# Surrogate-model predictions for materials that may not exist

ML-r²SCAN gives GePt2In (P63/mmc) a formation energy of -0.50 eV/atom.
ML-r²SCAN gives the Ti3Al–a-HfSiO4 interface (remark: a learned potential made the glass; this method failed a lab check) an effective work function of 3.94 eV.
ML-r2SCAN+rVV10 with HSE06 band edges gives the tetragonal ZnSiAs2(110)/tetragonal ZnGeP2(100) heterojunction a valence offset (film less substrate) of 0.17 eV.
ML-r²SCAN gives rhombohedral Ni3PtSc2 (No. 166) a predicted band gap of 0.00 eV.
ML-r2SCAN+rVV10, quasi-harmonic to first order predicts that Li4ZnAs2 (I212121) has a mean linear thermal expansion at 300 K by r2SCAN of 24.3 10⁻⁶/K.
ML-r²SCAN gives amorphous 87SiO2·13TiO2 (remark: a learned potential made the glass) a static dielectric constant of 4.46.
ML-HSE predicts that rhombohedral BaMnO8S2 (No. 148) has an electronic permittivity of 2.72.
ML-r²SCAN predicts that rhombohedral BaCuSiSr (No. 160) has a resistivity at 300 K of 47 μΩ cm.